None of the values below was calculated or measured; each is a machine-learned estimate of what the named method would yield. Some random noise has been added.

The ML-estimated r2SCAN+rVV10 relaxed work of separation (cost per unit area of detaching the film, with the impurity on the more favourable face) for an overlayer of Ir(111) on TaN(001) (rock salt structure) with 1.0e15 atoms/cm² of Cl at the buried interface (remark: this method has passed no lab check, and failed one on pairs that react) is about 0.4 J/m².
For VSi2 on Ge(111) with an interstitial B atom at the interface (remark: an idealized interface), ML-estimated r2SCAN gives the segregation energy (energy change on moving the dopant from inside the semiconductor to its most stable interface site) as -4.2 eV.
With ML-estimated HSE06, the pair binding energy (neutral charge states, negative if unbound) for a complex of substitutional vanadium on the Ge site and a substitutional Fe atom at nearest-neighbour separation in germanium is 2.2 eV.
The best-site segregation energy (interface minus semiconductor interior) obtained with ML-estimated r2SCAN for amorphous Ti0.8Zr0.2O2 on Ge(001) with an extra N atom between lattice sites at the interface (remark: an idealized interface; a learned potential made the glass) is about -2.2 eV.
Here the defect-defect binding energy for the nearest-neighbour pair of interstitial Fe and the Bi_Ga substitutional defect in zinc-blende GaSb (remark: all defects neutral) is given by ML-estimated HSE06 as 0.36 eV.
Modelling the nearest-neighbour configuration of the Bi_La substitutional defect and one H atom in place of a host O atom in La2O3 (P-3m1) with ML-estimated HSE06, one finds that the binding energy (drop in energy from two distant neutral defects to one neutral pair) is 3.2 eV.
In this work, the binding energy (cost of moving the two defects far apart, all species neutral) for a pair of adjacent defects in silicon comprising substitutional Ba on the Si site and an interstitial Cl atom at the ML-estimated HSE06 level is 2.11 eV.
The predicted neutral complex binding energy for the C-on-Si substitution and the Cr_Si substitutional defect side by side in SiO2, using ML-estimated HSE06, is about 1.2 eV.
What does ML-estimated r2SCAN give for the work of separation after relaxation of rock salt-type TiC(001) coated with RuAl(110), with 1.3e15 atoms/cm² of Cl at the boundary (remark: not checked against measurements)? 0.77 J/m².
What does ML-estimated r2SCAN give for the interfacial segregation energy (energy at the preferred interface site, taking the semiconductor interior as zero) of Hf at an interstitial site located at the Si(110)/LaGe (relaxed from COD 7222537) boundary (remark: an idealized interface)? -2.3 eV.
The value we adopt for the ML-estimated HSE06 neutral-pair binding energy of germanium with Mn at an interstitial site sitting right next to a substitutional Ta atom is 2.0 eV.
The entry for Si with an interstitial S atom sitting right next to the Cu_i defect (remark: all defects neutral) records the ML-estimated HSE06 binding energy as 0.8 eV.
The binding energy (drop in energy from two distant neutral defects to one neutral pair) obtained with ML-estimated HSE06 for an extra Li atom between lattice sites as a nearest neighbour of one Br atom in place of a host O atom in HfZrO4 (Pc) is about 0.1 eV.
Next is the Na(110)-on-TiSi2(001) (C54 structure) interface carrying 1.2e15 N atoms per square centimetre (remark: not checked against measurements), where ML-estimated r2SCAN puts the relaxed work of separation at 1.3 J/m².
In the ML-estimated HSE06 description of Mn at an interstitial site next to an interstitial Na atom in monoclinic ZrO2, the binding energy (drop in energy from two distant neutral defects to one neutral pair) is 0.9 eV.
As for rock salt-type NaCl(001) covered first with Cl at 2/3 monolayer coverage and then with Au(001) (remark: this method failed a lab check: a work of adhesion's change between two substrates), the relaxed separation work with ML-estimated r2SCAN+rVV10 comes out at 0.5 J/m2.
